Values estimated by a neural network (not simulated directly)

1. interface between crystalline HfTiN₂ and a-HfSiO₄: ML-r2SCAN (remark: a learned potential made the glass) work of separation with slabs frozen at the interface geometry 1.50 J/m^2
2. Y₅NO₅ (C2/m): ML-r2SCAN ΔEf -3.20 eV per atom